crystal  symmetry  functional  result
Y4Ir3In  P4/mmm  ML-r²SCAN  cohesion energy 5.80 eV per atom
LiFe(SO4)F  P-1  ML-r2SCAN+U  frequency of the highest longitudinal optical (LO) mode at the Γ point 1245 cm⁻¹
InAs0.75P0.25/In0.875Al0.125As0.8125P0.1875 on GaAs(001)  -  ML-HSE06 + spin-orbit coupling  predicted band gap Eg of In0.875Al0.125As0.8125P0.1875 0.83 eV
Er3CoSb3  C2/m  ML-r²SCAN  minimum unscreened plasma energy over polarizations 1.46 eV
Ti2Hf2Rh  I4/mmm  ML-r²SCAN  Im ε_inter at ħω = 1 eV 40.3
In6Cu16Sn7  Fm-3m  ML-r²SCAN  wavelength of the reflectance dip 576 nm
La5Te4S  Immm  ML-r²SCAN  bulk modulus B 61 GPa
CsCdBe3F9  P-6c2  ML-r²SCAN  maximum shear piezoelectric coefficient d 3.4 pC/N
bct In(101) on cubic LaPt2(111), lattice match 2  -  ML-r2SCAN+rVV10  Φ(In) − Φ(LaPt2) 0.30 eV
Ba4Mg3  I4/mmm  ML-r²SCAN  Young's modulus (Y) 20.9 GPa
BeSn4As6P2Ir3  Pmma  ML-r²SCAN  reflectance at 650 nm 44.0 %
Ce3Mg4MnCu2Ag6Se16  P-1  ML-r2SCAN shifted to the HSE06 gap  ideal solar cell efficiency η (thickness L = 0.5 μm, direct absorption) 21.8 %